Machine-learning estimates for possibly hypothetical materials (not calculations)

## MgV6O16 [Im-3m]
ML-HSE06 results
estimated Eg^dir: 2.6 eV

## Y3O6In5 [Immm, No. 71]
ML-r2SCAN results
visible light transmittance of a 10 nm film: 46 %

## Pb2O(TeO4) [C2/m, No. 12]
ML-r2SCAN results
widest phononic band gap: 144 cm⁻¹

## ScBiZn [P-3, No. 147]
ML-r2SCAN results
longitudinal sound velocity: 3.5 km s⁻¹

## ZnIn2FeIr2 [Pmmm, No. 47]
ML-r2SCAN results
elastic stiffness C11: 264 GPa

## BaMg3AgIn [P-6m2]
ML-r2SCAN results
elastic modulus: 48 GPa

## SrB2S4 [Cc]
ML-r2SCAN results
estimated V(∂Eg^dir/∂V): 1.7 eV

## cubic trimagnesium dinitride, C_N defect
ML-r²SCAN with HSE06 band edges results
remark: further charges may be stable
Ec − ε(0/1−): 1.1 eV

## C12H16Cl2V2O [P-1, No. 2]
ML-r²SCAN+rVV10 shifted to the HSE06 gap results
n∞: 1.8

## ZrPd4Cd3 [P-4, No. 81]
ML-r2SCAN results
ε″ (interband, 1.5 eV): 20

## Rb2KAsF6 [Fm-3m, No. 225]
ML-r2SCAN results
estimated V(∂Eg^dir/∂V): 0.1 eV

## amorphous Sc34Ti5.5O57.5N3
ML-r²SCAN with HSE06's shift results
remark: a learned potential made the glass; this method failed a lab check
n at 633 nm: 2.18

## AgSiSbO5 [C2/c, No. 15]
ML-r²SCAN shifted to the HSE06 gap results
n(589 nm): 1.9

## GdDy4Mo3IO14 [C2/m]
ML-r2SCAN results
elastic stiffness C66: 66 GPa

## Li3Ta2Ir9O26 [Cmmm, No. 65]
ML-r2SCAN results
elastic stiffness C13: 152 GPa

## Y2In3Zn4 [P-3m1, No. 164]
ML-r2SCAN results
ρ0λ product: 19 ×10⁻¹⁶ Ω m²

## ZnCuCr4O8 [F-43m]
ML-r²SCAN+U and HSE06 results
maximum longitudinal piezoelectric strain coefficient: 1 pC/N

## ScPtSb (110)/Sc2Se3 (001) heterointerface
ML-r²SCAN+rVV10 with HSE06 band edges results
Ec(film) - Ec(substrate): 0.8 eV

## La2HfRh4Ge3 [P-4m2, No. 115]
ML-r2SCAN results
cohesive energy (E_coh): 5.8 eV atom⁻¹

## MgZr2Al4B14 [P4/mmm]
ML-r2SCAN results
elastic stiffness C11: 525 GPa

## BaGe(AlO3)2 [R-3, No. 148]
ML-r2SCAN results
F_vib including zero-point energy at 1000 K: -173 meV per atom

## Ag3YSe3 [R3c, No. 161]
ML-HSE06 results
estimated Eg^dir: 1.6 eV

## TlSn(SO4)2 [R-3, No. 148], (10-10) face
ML-r2SCAN results
direction-averaged surface stress (tensile positive): 0.3 N/m

## Fe2Si2Ga [I41/a, No. 88]
ML-r2SCAN results
reflectance (λ = 550 nm): 47 %